Estimates for ideal, clean interfaces

ML-estimated r2SCAN+rVV10 run on Cmcm Pd3S(001) on Fm-3m Rb2PbCl6(111) (remark: this method failed a lab check: work of separation) finished: work of separation = 1.4 J/m²
ML-estimated r2SCAN+rVV10 run on Sc5Ge3(0001)/CoGa(110) interface finished: work of separation = 2.52 J/m²
ML-estimated r2SCAN+rVV10 run on cubic C(110)/GdGaO3(110) interface finished: work of separation = 1.05 J/m²
ML-estimated r2SCAN+rVV10 run on Na(110) on InTaO4(010) (wolframite structure) (remark: this method failed a lab check: a work of adhesion's change between two substrates) finished: work of separation = 1.58 J/m²